Q: What does ML-r²SCAN give for Ti3Au2Sn2 (C2/m, no. 12)?
A: The plasma frequency is 2.09 eV.

Task: estimate the ML-r²SCAN+rVV10 result for a film of CdBr2(0001) [P63mc] [4H polytype] on SiO2(10-11) [P3221], coincidence cell 3 (remark: this method failed a lab check).
Answer: work of separation 0.49 J/m²

Q: What does ML-r²SCAN give for the (001) surface of Ir5AuTe (P4/mmm)?
A: The adsorption energy of CO by r2SCAN is -0.58 eV.

Q: What does ML-r²SCAN with HSE06 band edges give for a Pr-for-Ca substitution (PrCa) in CuCa2InSe4 (P21, no. 4) (in the growth that favours it most) (remark: further charges may be stable)?
A: The formation energy with Fermi level in mid gap is 0.37 eV.

Task: estimate the ML-r²SCAN result for amorphous 80.2GeO2–12Nb2O5–7.8Bi2O3 (mol%) (remark: a learned potential made the glass).
Answer: static dielectric constant 9.8

Task: estimate the ML-r²SCAN+rVV10 with HSE06 band edges result for a film of Rh(111) on LiYF4(101).
Answer: electron barrier 4.65 eV

Q: What does ML-r²SCAN+rVV10 with HSE06 band edges give for Ba2Bi2O5(100) [P21/c] on LiI(111) [Fm-3m]?
A: The valence offset (film less substrate) is -0.05 eV.

Task: estimate the ML-r²SCAN result for a (0001)-oriented Ba3(BO3)2 surface (R-3c, no. 167) (from the bulk band edges).
Answer: ionization potential 4.37 eV